Estimates, from a fitted model

# ML-estimated heat of formation [eV per atom]; ML-estimated thermal conductivity κ [W/(cm K)]; ML-estimated volume per atom [Å³ per atom]; ML-estimated polycrystalline Young's modulus [GPa]
RbTmF4 -3.96, 0.022, 16.9, 57
cobalt tetrafluoride (CoF4) -1.63, 0.027, 12.5, 36.6
Ag3Ta3Ge2O13 -2.12, 0.012, 12.7, 121
ErTlF4 -3.45, 0.013, 16.3, 61
TmFe0.1Mn1.9 -0.14, 0.025, 17.3, 121
Cs10Hg3Cl16 -1.84, 0.0041, 36, 13.2
Ge3.6Si0.4P2.65 (No. 166) -0.11, 0.047, 20, 98
TaSc2 -0.03, 0.15, 22, 93
InOs 0.17, 0.21, 17.5, 196
Rb2CdH4 -0.21, 0.013, 20, 23.5
Se4Cd -0.24, 0.008, 26, 40.7
CaGaSnO4F -2.62, 0.040, 12.7, 139
CsBr4Au -0.88, 0.0039, 36, 12.3
Yb4DyBrO7 -3.58, 0.029, 14.9, 147
Mo3Au 0.08, 0.20, 15.9, 249
Na9Ga3AsCl21 -1.67, 0.0071, 26, 19.0
cobalt diboride (CoB2) -0.19, 0.40, 7.5, 343
BeBi2I6Br2 -0.55, 0.0037, 38, 17.1
V1.47Pt0.53 (No. 51) -0.39, 0.09, 14.1, 260
Mg0.997Ce0.003O -3.13, 0.44, 9.3, 311
Ge3B2H18 0.10, 0.026, 10.6, 16.1
CCe -0.47, 0.11, 18.9, 103
cesium dichlorobromide (CsBrCl2) -1.27, 0.0048, 35, 11.3
K(RbSe)2 -1.20, 0.008, 36, 22.4